| Compound | Symmetry | Theory | Result |
|---|---|---|---|
| MgAg$_{2}$SiS$_{4}$ | Pc | ML-r²SCAN, averaged at 300 K, over all directions | average effective mass of holes 2.0 m_0 |
| LiHoSe$_{2}$ | P2$_{1}$2$_{1}$2$_{1}$ | ML-DFT (r2SCAN) | effective mass (holes) 0.7 m_0 |